Neural-network predictions for possibly hypothetical materials (not calculations)

According to ML-DFT-r2SCAN, Pt9Mg2Y [#123] has a permittivity at 633 nm (ε1) of 3.1.